Estimated by a model fitted to DFT

[ML-estimated r2SCAN+rVV10] K(110) on Y2Si2O7(110) (thortveitite structure) (remark: this method failed a lab check: a work of adhesion's change between two substrates): W_sep = 0.53 J m-2
[ML-estimated r2SCAN+rVV10] P6/mmm LaCu2(0001) on Fm-3m TaC(100): W_sep = 2.33 J m-2
[ML-estimated r2SCAN+rVV10] P-4m2 InGaP2(100) [zincblende (110)] on P4mm BaTiO3(110): W_sep = 1.23 J m-2
[ML-estimated r2SCAN+rVV10] P4/mmm TiAl(001) on P4/mmm PdHg(101): W_sep = 3.51 J m-2
[ML-estimated r2SCAN+rVV10] fcc Cu(100)/cubic ScSe(100) junction: W_sep = 1.45 J m-2
[ML-estimated r2SCAN+rVV10] Pm-3m YPd3(111) on P-62m TaN(10-10): W_sep = 4.16 J m-2
[ML-estimated r2SCAN+rVV10] hexagonal SrPd5(0001)/hexagonal NbN(10-10) junction: W_sep = 2.33 J m-2
[ML-estimated r2SCAN+rVV10] Ruddlesden-Popper Ba2ZrS4(001)/tetragonal ZrO2(100) junction: W_sep = 0.68 J m-2
[ML-estimated r2SCAN+rVV10] trigonal Sb2Te(0001)/hexagonal Hf2S(0001) junction: W_sep = 2.05 J m-2
[ML-estimated r2SCAN+rVV10] cubic BAs(110)/SnSe(100) [Pnma] junction: W_sep = 0.4 J m-2
[ML-estimated r2SCAN+rVV10] Ir(001)/Si3N4(0001) (α-silicon nitride structure) (remark: this method failed its lab check): W_sep = 2.31 J m-2
[ML-estimated r2SCAN+rVV10] cubic ScPd3(110)/cubic TaC(100) junction: W_sep = 2.6 J m-2
[ML-estimated r2SCAN+rVV10] cubic LaPb3(110)/cubic Ta3Al2C(100) junction: W_sep = 2.34 J m-2
[ML-estimated r2SCAN+rVV10] cubic TaN(100)/tetragonal PdS(001) junction (remark: this method failed a lab check: work of separation): W_sep = 2.17 J m-2
[ML-estimated r2SCAN+rVV10] cubic InP(110)/monoclinic Ga4GeO8(001) junction: W_sep = 0.64 J m-2
[ML-estimated r2SCAN+rVV10] cubic LaTe(100)/fcc Cu(111) junction: W_sep = 1.62 J m-2